Output of a DFT surrogate for real and hypothetical materials (not calculations):

With ML-r²SCAN+rVV10 with HSE06 band edges, we obtain for single-layer WSSe (S side down)/Nb$_2$CS$_2$ (remark: this method failed a lab check) a Schottky barrier Φ$_n$ of 1.51 eV.
Calculations on a vacant P site (Va$_\text{P}$) in ordered In$_{0.5}$Ga$_{0.5}$P in P-4m2, no. 115 with ML-DFT-HSE06 (remark: further charges may be stable) yield a (+1/0) defect level above the top of the valence band of 1.18 eV.
With ML-DFT-HSE06, we obtain for LuBiO$_3$ in R-3, no. 148 an estimated E$_{gap}$ of 3.91 eV.
With ML-DFT-r2SCAN, we obtain for the (001) facet of Al$_6$BeTe$_5$ in C2/m, no. 12 a work function Φ of 4.31 eV.
With ML-r²SCAN+rVV10, we obtain for Ba2Bi2Se5 in P-3m1 a compression modulus of 36.6 GPa.
With ML-r²SCAN+rVV10, we obtain for a two-layer VAgP$_2$Se$_6$ slab (remark: this method failed a lab check) a separation work of 0.263 J/m2.
With an ML model of a dielectric-dependent hybrid + SOC, we obtain for the interface of β-AlGaO$_3$ with β-Al$_{0.25}$In$_{0.5}$Ga$_{1.25}$O$_3$ on a (−201) β-In$_{0.25}$Ga$_{1.75}$O$_3$ substrate (remark: this method failed a lab check) a valence band offset ΔE$_v$ (positive if lower in β-Al$_{0.25}$In$_{0.5}$Ga$_{1.25}$O$_3$) of -0.41 eV.
With ML-r²SCAN+rVV10, we obtain for melt-quenched amorphous Ge$_{50}$Se$_{28}$S$_{22}$ (remark: a learned potential made the glass) a Young's modulus (Y) of 32.7 GPa.
Calculations on melt-quenched amorphous La$_{0.45}$Hf$_{0.43}$Si$_{0.12}$O$_{1.162}$N$_{0.408}$ with ML-r²SCAN+rVV10 (remark: a learned potential made the glass) yield an energy of formation from the elements of -3.11 eV per atom.
With ML-r²SCAN+rVV10, we obtain for single-layer WSi$_2$N$_4$/Td-MoTe$_2$ an energy per unit area to separate the interface into unrelaxed slabs of 0.27 J/m2.
Calculations on Ta$_2$Al in I4/mcm, no. 140 with ML-DFT-r2SCAN yield a bulk resistivity at room temperature of 33.6 μΩ-cm.
Calculations on C2/m NbAs2(20-1) on Pm-3m TlBr(110) with ML-r²SCAN+rVV10 with HSE06 band edges (remark: this method failed a lab check) yield a Schottky barrier Φ$_n$ of 0.52 eV.
With ML-DFT-r2SCAN, we obtain for LiSc$_3$Se$_4$ in R-3m, no. 166 an elastic shear modulus of 39.0 GPa.
With an ML model of a dielectric-dependent hybrid + SOC, we obtain for Ba0.5Pb0.5Hf0.25Sn0.75O3/BiScO3 on NdScO3(001) (remark: this method failed a lab check) a valence band offset ΔE$_v$ (positive if lower in BiScO$_3$) of -0.68 eV.
Calculations on Fe$_3$BP$_2$Pd$_4$ in Cmcm, no. 63 with ML-DFT-r2SCAN yield a Drude plasma frequency of 2.70 eV.
With ML-DFT-HSE06, we obtain for Co on Mg's site in MgCN2 in I-42d (remark: further charges may be stable) a (0/-1) defect level above the top of the valence band of 4.14 eV.
Calculations on In0.625Al0.375As0.6875Sb0.3125/Al0.625Ga0.375As0.5Sb0.5 on InAs(001) with ML-HSE06 + SOC (remark: this method failed a lab check) yield a conduction band offset ΔE$_c$ (positive if lower in In$_{0.625}$Al$_{0.375}$As$_{0.6875}$Sb$_{0.3125}$) of 0.52 eV.
With ML-r²SCAN+rVV10, we obtain for C20H30N2O6Ta2 in P-1 an estimated E$_{gap}$ of 2.80 eV.
Calculations on amorphous Ge68Bi32 oxide with ML-r²SCAN+rVV10 (remark: a learned potential made the glass) yield an energy of formation from the elements of -1.61 eV per atom.
Calculations on FrRb$_2$Au$_3$Sb$_2$ in R-3m, no. 166 with ML-r²SCAN+rVV10 (remark: without LO-TO splitting) yield a highest-frequency Γ mode without LO–TO splitting of 186 1/cm.
Calculations on the (20-1) facet of Ba$_2$F$_5$ in C2/m, no. 12 with ML-DFT-r2SCAN yield a VBM depth below vacuum of 8.00 eV.
With ML-r²SCAN+rVV10 with HSE06 band edges, we obtain for P-6m2 WN(10-10) on Cmc21 BaMgF4(010), fit 2 (remark: this method failed a lab check) a Schottky barrier Φ$_n$ of 3.55 eV.
Calculations on IRbSc2Hf6O10 in Pm with ML-DFT-r2SCAN yield a compression modulus of 97 GPa.
Calculations on La$_4$Sn$_3$Mo$_{10}$O$_{42}$ in P2$_1$/c, no. 14 with ML-G0W0 with spin-orbit coupling yield an estimated E$_{gap}$ of 5.82 eV.
Calculations on ordered TiVCoIn$_{0.5}$Ga$_{0.5}$ in P-4m2, no. 115 with ML-DFT-r2SCAN yield an E$_f$ of -0.26 eV per atom.
Calculations on the (20-1) facet of Mg$_4$MnNbN$_6$ in C2, no. 5 with ML-BEEF-vdW, on RPBE's structures yield an adsorption energy ΔE$_{ads}$ of OH calculated with the BEEF-vdW functional of 0.07 eV.
With ML-r²SCAN+rVV10, we obtain for the (11-22) facet of MgH$_2$ in P-3m1, no. 164 an E$_{surf}$ of 0.35 J/m2.
Calculations on Gd vacancy in CsGd2CuSeS3 in Cmcm (in the growth that favours it most) with ML-r²SCAN+rVV10 with HSE06 band edges (remark: further charges may be stable) yield a ΔH$_f$ (E$_F$ = E$_{VBM}$ + E$_g$/2) of 1.62 eV.
With ML-r²SCAN on a learned potential's paths, we obtain for Lu vacancy (Va$_\text{Lu}$) diffusion in pyrochlore Lu$_2$Sn$_2$O$_7$ (ion charge: 3, path: the easiest) an E$_m$ of 2.64 eV.
With ML-DFT-r2SCAN, we obtain for a Bi$_3$Lu electrode on a-Al$_2$O$_3$ (remark: a learned potential made the glass) a work per unit area to separate the interface without relaxation of 0.97 J/m2.
Calculations on Sc2ReFe in Fm-3m with ML-r²SCAN+rVV10 yield an elastic shear modulus of 36.5 GPa.
Calculations on the (10-10) facet of BaZnSn in P6$_3$mc, no. 186 with ML-DFT-r2SCAN yield a work function Φ of 2.09 eV.